Neural-network predictions for materials that may not exist (not simulated directly)

According to ML-r2SCAN+rVV10, the Ru(0001)/GeS monolayer junction has an unrelaxed W_sep of 2.50 J/m2. At the ML-r2SCAN+rVV10 level, the NiSi2(110)/GeSe monolayer junction shows an unrelaxed W_sep of 0.72 J/m2. At the ML-r2SCAN+rVV10 level, monolayer ZrSe2 on Co(10-10) shows an unrelaxed W_sep of 1.30 J/m2. At the ML-r2SCAN+rVV10 level, the Ag(100)/GaS monolayer junction shows an unrelaxed W_sep of 0.47 J/m2.